Estimates for ideal, clean interfaces

{"compound": "Ag(111) on Mo-ended Mo3Si(110) (A15 structure)", "method": "surrogate r2SCAN+rVV10", "remark": "this method has passed no lab check, and failed one on pairs that react", "interface separation energy [J/m²]": 2.71}
{"compound": "Pm-3m Ca3SnO(100) on Pa-3 MgTe2(100)", "method": "surrogate r2SCAN+rVV10", "work of separation per unit area [J/m²]": 1.26}